Surrogate-model predictions

tetragonal MgSiAs₂ (001) covered by cubic CsCl (110)
functional: estimated r2SCAN+rVV10
ideal work of separation (W_sep): 0.41 J/m2

tetragonal Co₂B (211) covered by cubic Co (111)
functional: estimated r2SCAN+rVV10
ideal work of separation (W_sep): 4.66 J/m2

P63/mmc Pt2B(0001) on Pnma Ni2Si(001)
functional: estimated r2SCAN+rVV10
ideal work of separation (W_sep): 3.86 J/m2

Im-3m W(110) on P21/m NbSe3(001)
functional: estimated r2SCAN+rVV10
ideal work of separation (W_sep): 2.61 J/m2

Ir(111) on TiSi(110) (FeB structure)
functional: estimated r2SCAN+rVV10
remark: this method has passed no lab check, and failed one on pairs that react
separation work: 4.27 J/m2

cubic Cr₃Si (100) covered by tetragonal V₅Si₃ (100)
functional: estimated r2SCAN+rVV10
ideal work of separation (W_sep): 5.41 J/m2

I4/mcm Hf2Si(001) on Pa-3 PdSb2(100)
functional: estimated r2SCAN+rVV10
ideal work of separation (W_sep): 3.45 J/m2

Imm2 Cu2GeTe3(010) on P63/mmc CuAlO2(10-10)
functional: estimated r2SCAN+rVV10
remark: this method failed a lab check: work of separation
ideal work of separation (W_sep): 0.37 J/m2

hexagonal InN (0001)A covered by hexagonal SrIn₂P₂ (0001)
functional: estimated r2SCAN+rVV10
ideal work of separation (W_sep): 2.17 J/m2

Cmc21 Si2N2O(100) on Fm-3m K2Se(110)
functional: estimated r2SCAN+rVV10
ideal work of separation (W_sep): 1.31 J/m2

rhombohedral RbLaS₂ (10-14) covered by cubic NdSb (100)
functional: estimated r2SCAN+rVV10
remark: this method failed a lab check: work of separation
ideal work of separation (W_sep): 0.92 J/m2

P21/c XeF4(10-2) on Fm-3m BaO(100)
functional: estimated r2SCAN+rVV10
ideal work of separation (W_sep): 1 J/m2

orthorhombic Y₃TaO₇ (110) covered by cubic Mo (111)
functional: estimated r2SCAN+rVV10
remark: this method failed a lab check: work of separation
ideal work of separation (W_sep): 1.94 J/m2

cubic GeTe (111) covered by trigonal Ag₂BaS₂ (0001)
functional: estimated r2SCAN+rVV10
ideal work of separation (W_sep): 0.74 J/m2

cubic LaNi₂ (100) covered by cubic TiRe (111)
functional: estimated r2SCAN+rVV10
ideal work of separation (W_sep): 4.03 J/m2

hexagonal MnBi (10-10) covered by cubic Al (100)
functional: estimated r2SCAN+rVV10
ideal work of separation (W_sep): 1.13 J/m2